Approximate values: calculated results with some random noise added.

The barrier height for electrons going from MoSSe to SnS that approximate r2SCAN+rVV10 with HSE06 band edges assigns to 1L-SnS/1L-MoSSe is about 0.23 eV.
The value we adopt for the approximate HSE06 binding energy of the complex for EF at the VBM (energy cost of separating the pair) of Be(Si)–Hᵢ in 4H-SiC is 1.9 eV.
As for a Σ3(112) tungsten grain boundary modeled in a 2-fold supercell with an interstitial carbon impurity at site 1, the E_seg per defect with approximate HSE06 (Ansatz, on a learned potential's structure, mesh ang: 24) comes out at -1.82 eV.
In this work, the free energy of grain boundary segregation for Ge in Ti at 850 K at the approximate r²SCAN level is about -0.28 eV.
If approximate r2SCAN+rVV10 with HSE06 band edges is used for 1L-In2Se3-oct/1L-SiH (remark: unreliable, as it has next to no gap), the resulting barrier height for electrons going from SiH to In₂Se₃-oct is -1.9 eV.
Q: What is the approximate r²SCAN migration energy barrier along the [0 0 1] direction for Hf migration by the interstitial mechanism in GeO2 (P3121, α-quartz, charge +2) (remark: The program warned of excitonic_instability at the lowest form or on the highest hop, so an electronic state may not be the lowest; At the highest saddle the closed shell isn't the lowest electronic state)? A: about 2.10 eV.
Approximate r²SCAN puts the maximum saddle-point energy of jumps in which the solute moves for vacancy-mediated carbon diffusion on the silicon sublattice in Si (charge state -1, unpaired electrons: 1) at about 2.94 eV.
Applied to 1L-Bi₂Te₃/1L-PbI₂ (remark: this method failed a lab check: barrier for holes), approximate r2SCAN+rVV10 with HSE06 band edges gives the barrier height for holes going from PbI₂ to Bi₂Te₃ as about -0.78 eV.
Property: 3D migration energy Em (upper bound); system: interstitial calcium diffusion in GeO₂ (P3₁21, No. 152, α-quartz, charge state +2); approximate r²SCAN value: 2.0 eV.
Approximate r²SCAN predicts the energy of the lowest-lying structure found with net charge -1 and pair distance 4.81 Å, referenced to the closest pair for F on O's site next to Sr on Zr's site in monoclinic ZrO2 (P21/c) to be 0.2 eV.
Here the energy per unit area to separate the interface into unrelaxed slabs for a Mo(110) contact to monolayer WSSe (Se side down) is given by approximate r2SCAN+rVV10 as 1.3 J/m^2.
